ML-r²SCAN predicts that Cd2Zr4Te8F7 [P321] has a vibrational free energy (50 K) of 29 meV/atom. ML-r2SCAN+rVV10 predicts that Lu2Fr3Br9 [R-3c] has a vibrational free energy (50 K) of 13 meV/atom. ML-r2SCAN+rVV10 predicts that InSc6As2Se3 [P-62m] has a vibrational free energy (50 K) of 32 meV/atom. ML-r2SCAN+U gives LiAgO2 [C2/m] a vibrational free energy (50 K) of 61 meV/atom. ML-r²SCAN predicts that Sr5Ge5Sb3Cl2 [P42/mmc] has a vibrational free energy (50 K) of 21 meV/atom. ML-r²SCAN gives AlLiCl2O8 [Pm] a vibrational free energy (50 K) of 93 meV/atom. ML-r²SCAN gives Zr3BN2 [Immm] a vibrational free energy (50 K) of 65 meV/atom. ML-r²SCAN predicts that Cr3Si-type BeMo3 has a vibrational free energy (50 K) of 48 meV/atom. ML-r2SCAN+rVV10 gives FeNb2Te2Se4S6 [P21/c] a vibrational free energy (50 K) of 36 meV/atom. ML-r2SCAN+rVV10 gives Mg4V3Sn2Mo12Se38 [P1] a vibrational free energy (50 K) of 33 meV/atom. ML-r2SCAN+rVV10 gives GeH2P2O6 [P-3] a vibrational free energy (50 K) of 130 meV/atom. ML-r²SCAN predicts that Sr2C2I2BrNO2 [P-1] has a vibrational free energy (50 K) of 66 meV/atom. ML-r2SCAN+rVV10 predicts that Mg3Ti3Zn3Te6S [Cmc21] has a vibrational free energy (50 K) of 29 meV/atom. ML-r²SCAN gives CaYTi6Te16Mo6 [Pm] a vibrational free energy (50 K) of 26 meV/atom. ML-r²SCAN gives Sb2MoPd2Pt4Au [P3m1] a vibrational free energy (50 K) of 20 meV/atom. ML-r2SCAN+rVV10 gives Re2O4F5 [P1] a vibrational free energy (50 K) of 67 meV/atom. ML-r2SCAN+rVV10 gives SnZnAsP [R3m] a vibrational free energy (50 K) of 33 meV/atom. ML-r²SCAN predicts that Cu2Sr2As2Te2O13 [C2/c] has a vibrational free energy (50 K) of 65 meV/atom. ML-r²SCAN predicts that GeIrTe [P21/c] has a vibrational free energy (50 K) of 31 meV/atom. ML-r2SCAN+U gives K3NiOs2O9 [P-3m1] a vibrational free energy (50 K) of 59 meV/atom. ML-r2SCAN+rVV10 gives AcBa4AsS4 [I4/m] a vibrational free energy (50 K) of 23 meV/atom. ML-r2SCAN+rVV10 predicts that SrBaOTe [Pnma] has a vibrational free energy (50 K) of 27 meV/atom. ML-r²SCAN predicts that V2Pd2O7 [C2/c] has a vibrational free energy (50 K) of 72 meV/atom. ML-r2SCAN+U gives CrLi2Br4 [C2/c] a vibrational free energy (50 K) of 26 meV/atom.